# Approximate values from a learned model for materials that may not exist

[ML-r2SCAN+rVV10 with HSE06 band edges] LaRu2 (110) deposited on SrGa2Te4 (110), fit 2 (remark: this method failed a lab check): electron barrier = 0.03 eV